Sr5La5CuMn4O20 (space group P1) was studied in ML-r2SCAN, quasi-harmonic to first order, where its r²SCAN orientation-averaged coefficient of linear thermal expansion at 300 K equals 11.2 10⁻⁶/K.

Within ML-r2SCAN+rVV10, As54Te43Se3 glass (remark: a learned potential made the glass) is found to have a dens. of 5.26 g/cm³.

Within ML-HSE06, the (20-25) face of As4Te3Se3 (space group R3m) (from the bulk band edges) is found to have an ionization potential of 5.08 eV.

Within ML-r2SCAN, MgC2Ge (space group P4/mmm) is found to have an incompressibility of 153 GPa.

P-3m1 BaMg2Sb2(0001) on F-43m AlP(100) was studied in ML-r2SCAN+rVV10 with HSE06 band edges, where its Ev(BaMg2Sb2) - Ev(AlP) equals 0.75 eV.

The (301) face of LiHf2Ge2 (space group P4/mbm) was studied in ML-r2SCAN, where its surface energy γ equals 1.54 J/m^2.

SrV4O10 (space group Cm) was studied in ML-r2SCAN+U, where its incompressibility equals 96 GPa.

Ge17Sb19Si5Te59 glass was studied in ML-r2SCAN+D3 (remark: a learned potential made the glass), where its predicted energy gap excluding band tails equals 1.02 eV.

Within ML-r2SCAN+rVV10 with HSE06 band edges, Pt on Be's site in MgBeSn2As4 (space group I-4) (remark: further charges may be stable) is found to have a charge-state transition level (-/0) referenced to the VBM of 0.80 eV.

KTi24O6P21 (space group C2/m) was studied in ML-r2SCAN, where its predicted energy gap equals 0.00 eV.

Within ML-r2SCAN+rVV10 with HSE06 band edges, P on the S site in Bi2AsS2 (space group C2/m) (at the defect's most favorable μ limit) (remark: further charges may be stable) is found to have a defect formation enthalpy with the Fermi energy at midgap of 0.54 eV.

Zr2CoSi (space group Amm2) was studied in ML-r2SCAN, where its formation enthalpy equals -0.61 eV/atom.